ML estimates for real and hypothetical materials

Calculations on the Bi–Co exchange defect in orthorhombic Bi₂CoO₄ (Fddd, orthorhombic) (charge: 0) with ML-DFT-r2SCAN yield an energy to exchange two nearby atoms of 1.41 eV.

With ML-DFT-r2SCAN, we obtain for the In–Mo exchange defect in hexagonal In₂GaMo₃O₉ (P6₃mc, hexagonal) (charge: 0) an energy to exchange two nearby atoms of 1.57 eV.

Calculations on Fe and Ni on each other's sites in FeNiAg2 (P4/mmm) (charge: 0) with ML-DFT-r2SCAN yield an energy to exchange two nearby atoms of 0.10 eV.

Calculations on the Si–Y exchange defect in rhombohedral CaY₁₆Co₁₄Si₉ (R3m, rhombohedral) (charge: 0) with ML-DFT-r2SCAN yield an energy to exchange two nearby atoms of 2.67 eV.

With ML-DFT-r2SCAN, we obtain for the Ag–Au exchange defect in cubic Zr₆Au₇Ag₁₆ (Fm3̄m, cubic) (charge: 0) an energy to exchange two nearby atoms of 0.00 eV.

Calculations on the Si–Hf exchange defect in tetragonal HfNiSi₅ (P4/mmm, tetragonal) (charge: 0) with ML-DFT-r2SCAN yield an energy to exchange two nearby atoms of 2.16 eV.

Calculations on Pt and Fe on each other's sites in FePtTe4 (P2/m) (charge: 0) with ML-DFT-r2SCAN yield an energy to exchange two nearby atoms of 0.53 eV.

Calculations on the Sn–Hf exchange defect in cubic Co₂HfSn (Fm3̄m, cubic) (charge: 0) with ML-DFT-r2SCAN yield an energy to exchange two nearby atoms of 2.71 eV.

Calculations on the Mo–Ti exchange defect in orthorhombic Ti₇MoN₈ (Amm2, orthorhombic) (charge: 0) with ML-DFT-r2SCAN yield an energy to exchange two nearby atoms of -0.24 eV.

With ML-DFT-r2SCAN, we obtain for the Pm–Sm exchange defect in tetragonal LiPmSmZn (P4mm, tetragonal) (charge: 0) an energy to exchange two nearby atoms of -0.08 eV.

Calculations on the Pb–Zr exchange defect in triclinic PbZrO₄ (P1̄, triclinic) (charge: 0) with ML-DFT-r2SCAN yield an energy to exchange two nearby atoms of 0.70 eV.

Calculations on the Ag–Si exchange defect in rhombohedral Si₁₄AgS₂ (R3̄, rhombohedral) (charge: 0) with ML-DFT-r2SCAN yield an energy to exchange two nearby atoms of 1.30 eV.